Surrogate-model predictions

Mg incorporated on the Hf sublattice complexed with Cu incorporated on the Hf sublattice in monoclinic hafnium oxide (space group P2$_{1}$/c) was studied in ML-predicted DFT-HSE06, where its binding energy (positive if they attract) (Fermi level at the conduction band's bottom) equals -0.95 eV.